the fcc Pd(110)/hexagonal GaN(101̄0) interface was studied in ML-r²SCAN+rVV10 with HSE06 band edges (remark: this method failed a lab check), where its Schottky barrier Φn equals 1.6 eV.

Fm-3m NiSi2(110) on P21/c Ba2Bi2O5(10-1) was studied in ML-r²SCAN+rVV10 with HSE06 band edges (remark: this method failed a lab check), where its Schottky barrier Φn equals 0.9 eV.

I4/mmm NbGa3(101) on I-4 ZnAl2Te4(100) was studied in ML-r²SCAN+rVV10 with HSE06 band edges (remark: this method failed a lab check), where its Schottky barrier Φn equals 1.4 eV.

Within ML-r²SCAN+rVV10 with HSE06 band edges, the rock-salt GdSb(100)/hexagonal ZnO(101̄0) interface (remark: this method failed a lab check; 4f levels left out) is found to have a Schottky barrier Φn of -0.1 eV.

Pm-3m SmRh(100) on I41/a BaAu2O4(100) was studied in ML-r²SCAN+rVV10 with HSE06 band edges (remark: this method failed a lab check; 4f levels left out), where its Schottky barrier Φn equals 0.9 eV.

the fcc Au(100)/cubic GaSb(100) interface, fit 4 was studied in ML-r²SCAN+rVV10 with HSE06 band edges (remark: this method failed a lab check), where its Schottky barrier Φn equals 0.6 eV.

the cubic NiAl(110)/orthorhombic Ba₃P₄(110) interface was studied in ML-r²SCAN+rVV10 with HSE06 band edges (remark: this method failed a lab check), where its Schottky barrier Φn equals 0.4 eV.

Within ML-r²SCAN+rVV10 with HSE06 band edges, the hexagonal Mg(101̄0)/monoclinic MgV₂O₆(201) interface (remark: this method failed a lab check) is found to have a Schottky barrier Φn of 0.4 eV.

Within ML-r²SCAN+rVV10 with HSE06 band edges, Im-3m Na(110) on P-4m2 InGaSb2(100) [zincblende (110)] (remark: this method failed a lab check) is found to have a Schottky barrier Φn of -0.1 eV.

Within ML-r²SCAN+rVV10 with HSE06 band edges, the hexagonal MoN(101̄0)/tetragonal Cu₂ZnSnSe₄(001) interface (remark: this method failed a lab check) is found to have a Schottky barrier Φn of 0.1 eV.

Within ML-r²SCAN+rVV10 with HSE06 band edges, the Td-WTe₂(001)/monoclinic AlGa₃N₄(010) [wurtzite (11-20)] interface (remark: this method failed a lab check) is found to have a Schottky barrier Φn of 2.0 eV.

Within ML-r²SCAN+rVV10 with HSE06 band edges, P63/mmc Ru(0001) on Cmc21 Si2N2O(010) (remark: this method failed a lab check) is found to have a Schottky barrier Φn of 4.2 eV.